Machine-learning estimates, not calculations

diamond (carbon), Cr–P defect pair (Cr_i–P_C) / estimated HSE (remark: shallow levels aren't counted) / (2+/+) defect level above the top of the valence band 2.23 eV
CuAu-I ordered In0.5Ga0.5As (P-4m2), Cr–Mn defect pair (Cr_i–Mn_In), an ordered alloy / ML-predicted HSE (remark: shallow levels aren't counted) / (+/0) defect level above the top of the valence band 0.18 eV